At the ML-r2SCAN with HSE06 band edges level, hydrogen at an interstitial site in BiO6SbSn (space group P-31c) (in the growth regime where the defect forms most readily) (remark: further charges may be stable) shows a formation energy ΔE_f with the Fermi level at the center of the bandgap of 0.5 eV.

At the ML-r2SCAN level, a dilute Ir solute in Mn (space group Fm-3m) shows a solution energy relative to the elemental solute of -1.1 eV.

According to ML-DD-RSH-CAM, F vacancy in CaSnF6 (space group Fm-3m) (remark: further charges may be stable) has a (-/0) level relative to the valence band maximum of 9.3 eV.

According to ML-r2SCAN and r2SCAN+rVV10, RhAu2SO2F7 (space group C2/m) has a high-frequency dielectric constant of 3.8.

At the ML-r2SCAN+rVV10 level, TiO2-Ta2O5 glass (molar ratio 85.1:14.9) (remark: a learned potential made the glass) shows a mass density ρ_m of 5.2 g/cm3.

At the ML-r2SCAN+rVV10 level, a (001)-oriented surface of O4SiSr2 (space group Pnma) shows an IP of 4.5 eV.

At the ML-r2SCAN level, the (211) surface of Pt2Ga3Sb (space group Pn-3m) shows a work function Φ of 4.5 eV.

At the ML-r2SCAN level, a (01-11)-oriented surface of GaHKP (space group P3m1) (from the bulk band edges) shows an IP of 4.2 eV.

According to ML-r2SCAN+rVV10, amorphous Co72Ge16Si7Al5 oxide (remark: a learned potential made the glass) has a modulus of elasticity of 95 GPa.

At the ML-r2SCAN level, GaPtScSr (space group I-42m) shows an ω_p of 3.0 eV.

According to an ML model of a dielectric-dependent hybrid + SOC, a BiSc0.25Ga0.75O3/NaSbO3 heterostructure on a (001) SrTiO3 substrate (remark: this method failed a lab check) has a ΔE_v (first layer relative to the second layer) of 1.7 eV.

At the ML-r2SCAN level, Sb3SeY4 (space group R-3m) shows a G-modulus of 42 GPa.